Machine-learning estimates, not calculations

ML-estimated HSE06 run on α-Al₂O₃ (space group R3̄c), (Cuᵢ–B_Al) defect complex finished: binding energy (positive if they attract) (B_Al(0) + Cu_i(+1) → B_Al–Cu_i(+1)) = 0.94 eV
ML-predicted HSE06 run on ferroelectric orthorhombic HfO₂, (Te_O–N_O) defect complex finished: binding energy (positive if they attract) (Fermi level at mid-gap) = 0.24 eV